Surrogate-model predictions

[ML-estimated HSE06] indium gallium zinc oxide (InGaZnO4) (space group #10), Na_Ga-Vac_Zn associate, ordered alloy: binding energy (positive if they attract) (Na_Ga(-2) + v_Zn(-2) → Na_Ga–v_Zn(-4)) = -1.26 eV
[surrogate HSE06] diamond-cubic Ge (space group Fd-3m), Al on Ge's site next to Zn on Ge's site (remark: shallow levels aren't counted): transition level above valence band (-2/-3) = 0.52 eV
[ML-predicted HSE06] theta-Al2O3, Si_O-Zn_Al associate: binding energy (positive if they attract) (between neutral defects) = 2.75 eV
[ML-estimated r2SCAN] GeO2 (space group P42/mnm), Pd migration by the interstitial mechanism, rutile, charge 0: migration barrier = 0.39 eV
[ML-predicted HSE06] sinoite (Si2N2O), Ag_Si-O_N associate: binding energy (positive if they attract) (Ag_Si(-3) + O_N(+1) → Ag_Si–O_N(-2)) = 4.07 eV
[ML-estimated HSE06] β-Ga2O3 (space group C2/m), Na on Ga's site next to interstitial Ga (remark: shallow levels aren't counted): transition level above valence band (+2/+1) = 0.63 eV
[ML-estimated r2SCAN] 4H-SiC, N_i diffusion, q=+3: migration barrier = 1.59 eV
[ML-predicted HSE06] monoclinic HfO2, S_O-Ni_i associate (remark: shallow levels aren't counted): transition level above valence band (0/-1) = 5.28 eV
[estimated HSE06] hafnon (HfSiO4), B_Si-Cu_Hf associate (remark: shallow levels aren't counted): transition level above valence band (0/-1) = 1 eV
[ML-HSE06] Si, Ge_Si-P_Si associate: binding energy (positive if they attract) (between neutral defects) = -0.01 eV
[ML-estimated HSE06] zinc-blende GaP (space group F-43m), Se on P's site next to a vacancy of P (remark: shallow levels aren't counted): transition level above valence band (+2/0) = 0.79 eV
[estimated HSE06] alpha-quartz SiO2 (space group P3221), As on Si's site next to Fe on Si's site: binding energy (positive if they attract) (Fermi level at the conduction band's bottom) = -0.56 eV
[surrogate HSE06] hexagonal La2O3 (space group #164), Na_La-Cl_i associate: binding energy (positive if they attract) (Na_La(-2) + Cl_i(-1) → Na_La–Cl_i(-3)) = 0.28 eV
[ML-r2SCAN] β-Si3N4, Br–vacancy pair moving on the N sublattice, q=+3: migration barrier = 4.88 eV
[ML-HSE06] zinc-blende BAs, Be–vacancy pair moving on the B sublattice, q=-2: migration barrier = 3.41 eV
[estimated HSE06] indium phosphide (InP), Se_P-Co_i associate: binding energy (positive if they attract) (Se_P(+1) + Co_i(+1) → Se_P–Co_i(+2)) = -0.36 eV
[surrogate HSE06] rutile SnO2 (space group P42/mnm), Be on Sn's site next to Mg on Sn's site: binding energy (positive if they attract) (Be_Sn(+1) + Mg_Sn(0) → Be_Sn–Mg_Sn(+1)) = 1.44 eV
[surrogate HSE06] zinc oxide (ZnO), Hf_Zn-Cr_i associate: binding energy (positive if they attract) (between neutral defects) = 0.33 eV
[surrogate HSE06] bixbyite In2O3 (space group #206), W_In-Cl_i associate: binding energy (positive if they attract) (W_In(+3) + Cl_i(+1) + e⁻ → W_In–Cl_i(+3)) = -0.51 eV
[ML-estimated HSE06] zinc-blende GaAs (space group F-43m), Mo on Ga's site next to interstitial Li: binding energy (positive if they attract) (Mo_Ga(0) + Li_i(+1) → Mo_Ga–Li_i(+1)) = 0.17 eV
[ML-predicted HSE06] tetragonal ZrO2, Ag_i diffusion, q=+2: migration barrier = 1.9 eV
[surrogate HSE06] magnesium oxide (MgO), Sn_Mg-Zn_Mg associate: binding energy (positive if they attract) (Sn_Mg(+2) + Zn_Mg(0) → Sn_Mg–Zn_Mg(+2)) = 0.17 eV
[surrogate HSE06] cubic Sc2O3, F_O-Re_Sc associate: binding energy (positive if they attract) (F_O(0) + Re_Sc(-2) → F_O–Re_Sc(-2)) = 0.94 eV
[ML-predicted HSE06] CaF2 (space group Fm-3m), Mg on Ca's site next to Nb on Ca's site (remark: shallow levels aren't counted): transition level below conduction band (0/-1) = 0.97 eV
[ML-HSE06] BN (space group #216), Sn_B-Co_i associate: binding energy (positive if they attract) (Fermi level at the valence band's top) = -1.6 eV
[ML-r2SCAN] GaN (space group P63mc), As migration by the interstitial mechanism, wurtzite, charge +1: migration barrier = 1.15 eV
[ML-estimated HSE06] tetragonal TiSrO3, Zn_Sr-Co_i associate: binding energy (positive if they attract) (Zn_Sr(0) + Co_i(+2) → Zn_Sr–Co_i(+2)) = 0.72 eV
[estimated HSE06] C (space group #227), Sn_C-F_i associate: binding energy (positive if they attract) (Fermi level at mid-gap) = 0.04 eV
[estimated HSE06] aluminum nitride (AlN), Si_Al-Sn_Al associate: binding energy (positive if they attract) (Si_Al(-1) + Sn_Al(-1) → Si_Al–Sn_Al(-2)) = 1.04 eV
[ML-estimated HSE06] rhombohedral LaAlO3 (space group R-3c), N on O's site next to Sc on La's site (remark: shallow levels aren't counted): transition level above valence band (+4/+3) = 0.55 eV
[surrogate HSE06] zinc selenide (ZnSe), Br_i diffusion, q=+1: migration barrier = 0.83 eV
[estimated HSE06] cubic Y2O3, Ga_Y-Li_Y associate: binding energy (positive if they attract) (Fermi level at the conduction band's bottom) = -0.75 eV